compound, functional, shortest distance across [Å]
Pm-3m ScRh3(100) on I4/mmm Ba3In2O6(001), ML-r²SCAN+rVV10, 2.04
CaH2(100)/CuAlTe2(110) interface, ML-r²SCAN+rVV10, 1.54
"TaTe4(100)/Cu(111) interface, fit 2", ML-r²SCAN+rVV10, 2.49
CdCl2(0001)/Ar(110) interface, ML-r²SCAN+rVV10, 3.70
Pt(110)/Bi4Se3(0001) interface, ML-r²SCAN+rVV10, 2.52
Cu3Sn(001)/CaSO4(001) interface, ML-r²SCAN+rVV10, 2.32
P63/mmc CuS(0001) on Fm-3m SnF3(100), ML-r²SCAN+rVV10, 2.13
Cu3NbSe4(110)/cubic SrZrO3(110) interface, ML-r²SCAN+rVV10, 1.86
RbSmS2(11-20)/cubic CuI(100) interface, ML-r²SCAN+rVV10, 2.16
Zn2SnO4(001) [spinel (100)]/SiGe(110) interface, ML-r²SCAN+rVV10, 1.64
K3AuO(110)/MoSe2(0001) interface, ML-r²SCAN+rVV10, 3.31
P63/mcm Ti5Si3(10-10) on I4/mcm Mo5Ge3(100), ML-r²SCAN+rVV10, 2.44
SrRuO3(100)/Ar(100) interface, ML-r²SCAN+rVV10, 3.11
tetragonal YSi2(001)/FeSe2(101) interface, ML-r²SCAN+rVV10, 2.30
Zr2Ni(110)/Rh(100) interface, ML-r²SCAN+rVV10, 2.47
Au(111)/GaAs(100) interface, ML-r²SCAN+rVV10, 2.50
Fm-3m Al(100) on I41/amd SrCu2O2(100), ML-r²SCAN+rVV10, 1.78
Al(111)/RbO(011) interface, ML-r²SCAN+rVV10, 3.73
"YF3(101)/GaAs(100) interface, fit 2", ML-r²SCAN+rVV10, 2.10
"t-ZrO2(100)/Cu(100) interface, fit 4", ML-r²SCAN+rVV10, 1.98
WN(0001)/Cu2CdGeTe4(110) interface, ML-r²SCAN+rVV10, 2.57
"cubic GaN(111)B/TiB2(10-12) interface, fit 2", ML-r²SCAN+rVV10, 1.67
Fe(110)/CuBSe2(110) interface, ML-r²SCAN+rVV10, 2.10
Fm-3m PtIn2(111) on Ia-3 Y2O3(110), ML-r²SCAN+rVV10, 2.21